Calculated results with some random noise added

{"compound": "4H-SiC", "system": "Ge-on-Si substitution directly beside O substituting for C", "method": "approximate HSE06", "binding energy in the neutral charge state [eV]": 0.71}
{"compound": "monoclinic ZrO2", "system": "Hf occupying one Zr site directly beside the Si-on-Zr substitution", "method": "approximate HSE06", "equilibrium binding energy at the host's own trapped hole's level [eV]": -0.07}